A fitted model's guesses for known or invented materials (not simulated directly):

We ran ML-r2SCAN+rVV10 on Co(10-10)/monolayer Sb2Te3 and found that its unrelaxed work of separation is 2.26 J/m².

We ran ML-r2SCAN+rVV10 on Ti2CCl2/monolayer InSe and found that its unrelaxed work of separation is 0.22 J/m².